# Surrogate-model predictions (not calculations)

Calculations on ScMg3Ag2 in P63/mmc with ML-r2SCAN yield an estimated electronic band gap of 0.0 eV.
With ML-r2SCAN+rVV10 with HSE06 band edges, we obtain for cubic MgTe2 (100)/rhombohedral RbLuSe2 (10-11) a valence band lineup (film measured from the substrate) of 0.3 eV.
Calculations on PN in No. 12 with ML-HSE06 yield an estimated electronic band gap of 2.0 eV.
Calculations on the Ir (100)/ML phosphorene junction with ML-r2SCAN+rVV10 with HSE06 band edges (remark: this method failed a lab check) yield a Schottky barrier height for electrons of 0.3 eV.
Calculations on Ta3IrGe2C in No. 227 with ML-r2SCAN yield a plasma energy of 2.4 eV.
With ML-r2SCAN, we obtain for Bi in hcp Co at 550 K a ΔG_seg at grain boundaries of -1.0 eV.
With ML-r2SCAN, we obtain for K2MgZnF6 (potassium magnesium zinc fluoride) in No. 225 an εs of 7.
Calculations on CsRbLi2CaCl6 in No. 8 with ML-r2SCAN+rVV10 yield a CBM effective mass of 0.5 m_0.